monolayer SnS2 supported on Ru (10-10) by ML-r2SCAN+rVV10 => unrelaxed work of separation W_sep 7.22 J/m2
monolayer MoS2 supported on VN (100) by ML-r2SCAN+rVV10 => unrelaxed work of separation W_sep 0.68 J/m2
monolayer α-In2Se3 (octahedral In down) supported on Sb (0001) by ML-r2SCAN+rVV10 => unrelaxed work of separation W_sep 0.29 J/m2
monolayer ZrNCl supported on Cd (10-10) by ML-r2SCAN+rVV10 => unrelaxed work of separation W_sep 0.29 J/m2
monolayer HfS2 supported on Re (0001) by ML-r2SCAN+rVV10 => unrelaxed work of separation W_sep 1.43 J/m2
monolayer PdSe2 supported on ZrSiTe by ML-r2SCAN+rVV10 => unrelaxed work of separation W_sep 0.29 J/m2
monolayer WSSe (Se side down) supported on Ta (100) by ML-r2SCAN+rVV10 => unrelaxed work of separation W_sep 1.43 J/m2
monolayer Bi2Se3 supported on Ca2N by ML-r2SCAN+rVV10 => unrelaxed work of separation W_sep 2.79 J/m2
monolayer SnS supported on Mg (10-10) by ML-r2SCAN+rVV10 => unrelaxed work of separation W_sep 0.66 J/m2
monolayer TiS3 on Pb(110) by ML-r2SCAN+rVV10 => unrelaxed work of separation W_sep 0.50 J/m2
monolayer MoTe2 supported on Sc (0001) by ML-r2SCAN+rVV10 => unrelaxed work of separation W_sep 1.64 J/m2
monolayer α-In2Se3 (tetrahedral In down) supported on HfTe2 by ML-r2SCAN+rVV10 => unrelaxed work of separation W_sep 0.26 J/m2